ML-r2SCAN predicts that an amorphous SiO2/HfO2 gate stack with 75% Th–25% Ce oxide dipole layer (remark: a learned potential made the glass; this method failed a lab check; the HfO2 is largely crystalline) has a V_th shift of -0.440 V. ML-r2SCAN gives amorphous SiO2/HfO2 with an oxide layer of 75% P and 25% Tb (remark: a learned potential made the glass; this method failed a lab check; the HfO2 is largely crystalline) a V_th shift of -0.415 V. ML-r2SCAN gives an amorphous SiO2/HfO2 gate stack with 50% Al–50% P oxide dipole layer (remark: a learned potential made the glass; this method failed a lab check; the HfO2 is largely crystalline) a V_th shift of -0.103 V. ML-r2SCAN gives an amorphous SiO2/HfO2 gate stack with 50% In–50% Sm oxide dipole layer (remark: a learned potential made the glass; this method failed a lab check; the HfO2 is largely crystalline) a V_th shift of -0.321 V.